Output of a DFT surrogate for materials that may not exist:

With ML-r²SCAN+rVV10, we obtain for a-(ZrO2)0.5(HfO2)0.3(SiO2)0.2 (remark: a learned potential made the glass) an energy of formation ΔEf of -3.53 eV atom⁻¹.